# Values estimated by a neural network (not simulated directly)

With ML-DFT-r2SCAN, we obtain for Pb2ScUS6 in P21/c a formation energy from the elements of -1.4 eV atom⁻¹.
With ML-DFT-r2SCAN, we obtain for hexagonal La6PdSn2 in P-62m, No. 189 a formation energy from the elements of -0.7 eV atom⁻¹.